At the ML-r2SCAN+rVV10 with HSE06 band edges level, Pm-3m CoAl(110) on R-3m B(10-11) (remark: this method failed a lab check) shows an electron Schottky barrier of 1.47 eV.